# Surrogate-model predictions (not simulated directly)

Cs$_2$Hg$_3$S$_4$ (No. 15)
functional: ML-r2SCAN+rVV10
estimated E$_g$^dir (with SOC): 2.18 eV

Li$_2$MgP$_2$O$_8$ (No. 2)
functional: ML-HSE06
estimated E$_g$^dir (with SOC): 6.23 eV

CaSb2Te4 (R-3m)
functional: ML-r2SCAN
estimated E$_g$^dir (with SOC): 0.46 eV

Sn$_7$Sb$_4$Se$_{17}$S$_3$ (No. 5)
functional: ML-r2SCAN+rVV10
estimated E$_g$^dir (with SOC): 0.72 eV